Surrogate-model predictions

crystal & space group & system & method & result \\
\hline
monoclinic HfO2 & P21/c & Na substituting for Hf next to a Ta atom occupying a Hf site & ML-HSE06 & binding energy at E_F = the host's own trapped hole's level -0.12 eV \\
diamond cubic Si & - & interstitial N beside a Fe atom at an interstitial site & surrogate HSE06 & binding energy in the neutral charge state 1.46 eV \\